Crystal & Functional & Remark & Predicted Tauc bandgap E_g [eV] \\
\hline
Ge29S36Sb16Te19 glass & ML-r²SCAN with HSE06's shift & a learned potential made the glass; this method failed a lab check & 0.88 \\
La0.79Al0.21O1.5 glass & ML-r²SCAN with HSE06's shift & a learned potential made the glass; this method failed a lab check & 5.14 \\
Si0.36W0.31La0.18Al0.15O2.145 glass & ML-r²SCAN with HSE06's shift & a learned potential made the glass; this method failed a lab check & 4.60 \\
W0.76Ti0.15Ge0.09O2.76 glass & ML-r²SCAN with HSE06's shift & a learned potential made the glass; this method failed a lab check & 4.04 \\
Ge0.6Si0.4O2 glass & ML-r²SCAN with HSE06's shift & a learned potential made the glass; this method failed a lab check & 5.42 \\
amorphous Ge0.29Ti0.25Mg0.23Te0.23Ox & ML-r²SCAN with HSE06's shift & a learned potential made the glass; this method failed a lab check & 4.09 \\
Te0.57Zr0.26Zn0.17O1.83 glass & ML-r²SCAN with HSE06's shift & a learned potential made the glass; this method failed a lab check & 3.80 \\
Si0.64La0.19Zr0.17OxNy glass (N/(N+O) = 0.31) & ML-r²SCAN with HSE06's shift & a learned potential made the glass; this method failed a lab check & 4.18 \\